Machine-learning estimates, not calculations

Within surrogate r2SCAN+rVV10, tetragonal SrWO$_{4}$(001) with a spinel Co$_{3}$O$_{4}$(100) overlayer is found to have a work of separation per unit area of 1.57 J/m².